# Values estimated by a neural network for known or invented materials

Within ML-r2SCAN+rVV10 and r2SCAN, Mg5Se2I6 (C2/m, no. 12) is found to have a highest LO frequency of the IR-active modes of 302 cm^-1.
Sr3La5As3N4 (Pmmn, no. 59) was studied in ML-DFT-r2SCAN, where its longitudinal acoustic velocity equals 4.40 km s⁻¹.
SmHo4Se5 (R-3m) was studied in ML-r2SCAN+rVV10, where its elastic tensor component C44 equals 59.4 GPa.
Within ML-DFT-r2SCAN, Sc2ZnTiO6 (P2_1/c, no. 14) is found to have an ionic part of the relative permittivity of 30.6.
Within ML-DFT-r2SCAN, Zr3RhAu2Sn3 (P-62m) is found to have a modulus of elasticity in tension of 137 GPa.
Within ML-DFT-r2SCAN, Hf4Ge3O (Cmmm) is found to have a Debye temperature of 328 K.
Within ML-DFT-r2SCAN, ordered Fe2Si0.75Ge0.25O5 (Fm-3m, no. 225) is found to have a vibrational contribution to the free energy at 600 K of -14 meV atom⁻¹.
Within ML-r2SCAN+rVV10, cubic Th(111) on top of W(100) (Im-3m) is found to have a work function of Th minus that of W of -0.70 eV.
MgGe2 (Fddd, no. 70) was studied in ML-DFT-PBEsol, where its modulus of elasticity in tension equals 61 GPa.
Within ML-DFT-r2SCAN, La4PtC (C2/c, no. 15) is found to have a product of resistivity and electron mean free path along the most favourable axis of 24.8 ×10⁻¹⁶ Ω m².
Within ML-r2SCAN+rVV10, KGdHgSe3 (C2/c, no. 15) is found to have a vibrational contribution to the free energy at 298 K of -59 meV atom⁻¹.
Within ML-DFT-HSE06, Co2BVO6 (R3, no. 146) is found to have a linear birefringence of 0.060.
Sr4MnSi3O12 (Im-3m) was studied in ML-r2SCAN+U, where its longitudinal acoustic velocity equals 8.39 km s⁻¹.
Au5Al3 (Fmm2, no. 42) was studied in ML-DFT-r2SCAN, where its root mean square (RMS) electron velocity on the Fermi surface equals 9.6 ×10⁵ m/s.
cubic NaF(100)/tetragonal Ag4SiO4(101) was studied in ML-r2SCAN+rVV10 with HSE06 band edges, where its electron barrier from Ag4SiO4 into NaF equals 3.74 eV.
A S dopant on a P site (S_P) in Ag3Sn2Ge3P6 (I-43m, no. 217) (in the growth regime where the defect forms most readily) was studied in ML-r2SCAN with HSE06 band edges (remark: further charges may be stable), where its ΔE_f(q = 0) with the Fermi energy at the VBM equals 1.41 eV.
Within ML-DFT-r2SCAN, Ba3Ga2SnSi (Imm2) is found to have a lowest bare plasma energy over all polarisations of 0.68 eV.
Within ML-DFT-r2SCAN, Cs2P3Br (Pbcn) is found to have a longitudinal acoustic velocity of 2.78 km s⁻¹.
Ho11Ru4Sn9 (Cmmm, no. 65) was studied in ML-DFT-r2SCAN (remark: 4f moments left out), where its largest local moment equals 0.148 μB.
MnRh4Zn2Ge (P4/mmm, no. 123) was studied in ML-DFT-r2SCAN, where its formation energy with SOC equals -0.54 eV atom⁻¹.
LaCo4Au3F20 (Pm, no. 6) was studied in ML-DFT-r2SCAN, where its Debye temperature equals 264 K.
Within ML-DFT-r2SCAN, MgBe13 (Fm-3c) is found to have a volume of 9.21 Å³/atom.
La5Ag4In (P4/mmm, no. 123) was studied in ML-DFT-r2SCAN, where its ε_2 at 5 eV excluding the intraband (Drude) term equals 5.81.
N2PtO7 (P-1, no. 2) (calculated at 300 K) was studied in ML-r2SCAN+rVV10, where its percentage share of four-phonon interactions in the scattering of heat-conducting phonons equals 31.6.
NaSc2AgO4 (Ibca, no. 73) was studied in ML-DFT-r2SCAN, where its band gap pressure coefficient equals 6 meV/GPa.
NdDyO3 (P2_1/m, no. 11) was studied in ML-DFT-r2SCAN, where its effective longitudinal optical phonon frequency equals 61.7 meV.
Within ML-r2SCAN+rVV10, hexagonal AuSn(10-10) on top of tetragonal Sr2Nb5O9(001) is found to have a work function of AuSn minus that of Sr2Nb5O9 of 1.86 eV.
RuAuTa2S4 (P-3m1, no. 164) was studied in ML-DFT-r2SCAN, where its atomisation energy per atom equals 5.58 eV atom⁻¹.
Al4Cd3In2Te4Se8 (I-4) was studied in ML-DFT-HSE06, where its estimated min. direct gap (incl. SOC) equals 2.07 eV.
IrF (P3m1, no. 156) was studied in ML-r2SCAN+U+rVV10, where its magnetic polarization J equals 0.018 T.
glassy Ta2O5–La2O3–PbO (50.5 mol% Ta2O5, 36.4 mol% La2O3, 13.1 mol% PbO) was studied in ML-r2SCAN+rVV10 (remark: a learned potential made the glass), where its average cation coordination equals 6.43.
tetragonal TlAlF4(001) on top of trigonal Hf2N2S(0001) was studied in ML-r2SCAN+rVV10, where its interface dipole barrier equals -0.53 eV.